# Properties predicted by machine learning for possibly hypothetical materials

With ML-r²SCAN+rVV10 with HSE06 band edges, we obtain for SiC(110) (F-43m)/ZrO2(110) (Pca21), fit 2 a valence offset (film less substrate) of 2.57 eV.
Calculations on ScSi on an In2AsP(110) substrate with ML-r2SCAN meta-GGA yield an interface energy of -0.22 J/m².